Values estimated by a neural network for materials that may not exist (not calculations)

We ran ML-r²SCAN on PbTi on amorphous alumina (remark: a learned potential made the glass) and found that its unrelaxed work of separation is 0.57 J/m². We ran ML-r²SCAN on LiNaS (Pnma) (at 300 K) and found that its κ_lat without phonon-isotope scattering is 3.8 W/(m·K). When CdMg3Se4 (I-42m, No. 121) (temperature: 300) is calculated with ML-r2SCAN+rVV10, the κL (avg., isotopically pure, 300 K, r2SCAN-BTE) is 8.5 W/(m·K). We ran ML-r2SCAN+rVV10 on a-Ti22.9Hf3.6Nb3.6Si2.6O67.3 (remark: a learned potential made the glass) and found that its volumetric mass density is 4.53 g cm⁻³. When InSc2La3O9 (P-3c1, No. 165) is calculated with ML-HSE, the estimated band gap is 5.81 eV. We ran ML-r2SCAN with HSE06 band edges on the Ru2Si–InAlP2 (001) interface (remark: this method failed a lab check) and found that its n-type SBH is 1.10 eV. When substitutional Ce on the Sr site (Ce(Sr)) in Ba6SrZrB6O18 (R-3, No. 148) is calculated with ML-r2SCAN with HSE06 band edges (remark: further charges may be stable), the (+/0) level relative to the valence band maximum is 4.49 eV. We ran ML-HSE on Si3Pd3Se2S11 (I4/mmm) and found that its electronic contribution to the dielectric constant is 5.64. We ran ML-r2SCAN with HSE06 band edges on C on P's site in CuGePS (R3m) (remark: further charges may be stable) and found that its acceptor ionization energy (0/-) is 0.04 eV. We ran ML-r²SCAN on Hf3Os on amorphous silica (remark: a learned potential made the glass) and found that its unrelaxed work of separation is 2.94 J/m². We ran ML-r2SCAN+rVV10 on In2Hf2C (P63/mmc, No. 194) and found that its B0 is 114 GPa. We ran ML-r2SCAN+rVV10 on BiHBr2 (Cm) and found that its hole effective mass mp* is 1.27 m₀. When Pd3Sn (100) on cesium hexachlorostannate (100) is calculated with ML-r2SCAN+rVV10 with HSE06 band edges (remark: this method failed a lab check), the n-type SBH is 0.93 eV. We ran an ML model of a dielectric-dependent hybrid with spin–orbit coupling on the interface of SrSn0.5Ti0.5O3 with strontium zirconate (substrate: BiSc0.25In0.75O3(001)) (remark: this method failed a lab check) and found that its Ec(second layer) - Ec(first layer) is 0.71 eV. We ran ML-RPBE on the (100) surface of ZnSiAs2 (I-42d) and found that its E_ads(O) from RPBE is -0.83 eV. When Co2SnSr2 (P21/m, No. 11) is calculated with ML-r²SCAN, the Drude plasma frequency is 1.78 eV. We ran ML-PBEsol with spin–orbit coupling on VCo2Ni2 (C2/m) and found that its room-temperature resistivity is 19.2 μΩ-cm. When ZnSbAsO4 (Pbam, No. 55) is calculated with ML-r²SCAN (remark: without LO-TO splitting), the highest Γ-point phonon frequency is 806 cm^-1. When a-Si25.2Y7.7Sc2.1O65 is calculated with an ML model of a learned potential, the volumetric mass density is 2.92 g cm⁻³. We ran ML-r²SCAN on Ru3Hf on amorphous silica (remark: a learned potential made the glass; this method failed a lab check) and found that its EWF is 4.17 eV. We ran ML-r2SCAN and r2SCAN+rVV10 on Ba2Tl2GeSe5 (I4/mcm, No. 140) and found that its total (electronic + ionic) dielectric constant is 21.0. We ran ML-r2SCAN+rVV10 with HSE06 band edges on a bismuth phosphate (10-10)/lead fluoride (111) junction and found that its Ev(film) - Ev(substrate) is -0.71 eV. When Sr4SeTe3 (Pm-3m, No. 221) is calculated with ML-r²SCAN, the estimated band gap is 2.26 eV. We ran ML-r2SCAN+D3 on amorphous arsenic-antimony-selenium (37 at.% As, 11 at.% Sb and 52 at.% Se) (remark: a learned potential made the glass) and found that its formation energy is -0.04 eV/atom.